Estimates from a network trained on simulations for known or invented materials (not first-principles results)

We ran ML-DFT (r2SCAN) on ZrCa6O8 [No. 225] and found that its energy separation between the two highest valence bands is 0.00 eV.
We ran ML-DFT (r2SCAN) on Ti3In2O9 [No. 63] and found that its energy separation between the two highest valence bands is 0.01 eV.
When V2NaRbO6 [No. 15] is calculated with ML-DFT (r2SCAN), the energy separation between the two highest valence bands is 0.00 eV.
We ran ML-r²SCAN+rVV10 on Cs2ZrTe2Pb3S4 [No. 15] and found that its energy separation between the two highest valence bands is 0.35 eV.